{"formula": "Mg3SbP", "sg": "R3", "xc": "ML-r2SCAN+rVV10", "vibrational contribution to the free energy at 50 K [meV/atom]": 37.3}
{"formula": "ScRuPd2Ga4", "sg": "R-3m", "xc": "ML-r2SCAN", "characteristic Debye temperature Θ [K]": 318}
{"formula": "CsLuP2Se7", "sg": "C2", "xc": "ML-r2SCAN+rVV10", "predicted minimum vertical gap between the valence and conduction bands [eV]": 1.71}
{"formula": "Ag3ReO4Te", "sg": "P212121", "xc": "ML-r2SCAN shifted to the HSE06 gap", "index of refraction along c at a wavelength of 589 nm": 2.80}
{"formula": "Pr2Zr2O7", "sg": "Fd-3m", "xc": "ML-r2SCAN", "vibrational contribution to the free energy at 1000 K [meV/atom]": -255}
{"formula": "Er2CdO4(100)", "sg": "I4/mmm", "xc": "ML-r2SCAN", "remark": "4f levels left out", "predicted Eg(surface) [eV]": 2.04}
{"formula": "Na2Ga", "sg": "Fmmm", "xc": "ML-r2SCAN", "absorption cross section per unit volume of a small sphere in water from 400 to 700 nm [μm²/μm³]": 25.9}
{"formula": "BrF3", "sg": "P3_221", "xc": "ML-r2SCAN+rVV10 shifted to the HSE06 gap", "photovoltaic efficiency limit of a 0.5 μm film from direct optical transitions [%]": 0.0}
{"formula": "Ca2Ga4ZnAl3", "sg": "P-4m2", "xc": "ML-r2SCAN", "R at λ = 550 nm [%]": 58.4}
{"formula": "Ba2BiAsO6", "sg": "R3", "xc": "ML-r2SCAN", "maximum effective transverse piezoelectric stress constant of a clamped thin film [C/m²]": 1.78}
{"formula": "C22H32N2O5", "sg": "P1", "xc": "ML-r2SCAN+rVV10 and r2SCAN", "Eb (hole polaron) [meV]": 212}
{"formula": "NaHSeO3", "sg": "P-1", "xc": "ML-r2SCAN", "zero-point energy (ZPE) [meV/atom]": 102}